Surrogate-model predictions

{"compound": "Dy2O3(110)/K2S(110)", "method": "surrogate r2SCAN+rVV10", "work of separation [J/m²]": 0.98}
{"compound": "Fe(110) coating on ZnGa2O4(001)", "method": "surrogate r2SCAN+rVV10", "remark": "this method failed a lab check: a work of adhesion's change between two substrates", "work of separation [J/m²]": 1.7}
{"compound": "Ni2In3(10-10)/BaTe3(100)", "method": "surrogate r2SCAN+rVV10", "remark": "this method failed a lab check: work of separation", "work of separation [J/m²]": 1.43}
{"compound": "Ni3Sn4(100)/Sc5Si3(0001)", "method": "surrogate r2SCAN+rVV10", "work of separation [J/m²]": 3.45}
{"compound": "B(10-11)/6H SiC(10-10)", "method": "surrogate r2SCAN+rVV10", "work of separation [J/m²]": 3.59}
{"compound": "TaS3(10-2)/Hf2Si(101)", "method": "surrogate r2SCAN+rVV10", "work of separation [J/m²]": 2.26}
{"compound": "Ru2Si(001)/Nd2O2Se(01-11)", "method": "surrogate r2SCAN+rVV10", "remark": "this method failed a lab check: work of separation", "work of separation [J/m²]": 1.47}
{"compound": "TaB(010)/Sc4C3(100)", "method": "surrogate r2SCAN+rVV10", "remark": "this method failed a lab check: work of separation", "work of separation [J/m²]": 4.35}
{"compound": "monoclinic HfZrO4(10-2) [ferroelectric hafnia (210)]/ScAlN2(100) [wurtzite (11-20)]", "method": "surrogate r2SCAN+rVV10", "work of separation [J/m²]": 1.97}
{"compound": "Bi2O2Se(103)/MnF2(100)", "method": "surrogate r2SCAN+rVV10", "work of separation [J/m²]": 0.55}
{"compound": "PdCu3(100)/TiSi(110)", "method": "surrogate r2SCAN+rVV10", "work of separation [J/m²]": 3.31}
{"compound": "K3AuO(100)/Pb3O4(100)", "method": "surrogate r2SCAN+rVV10", "work of separation [J/m²]": 0.76}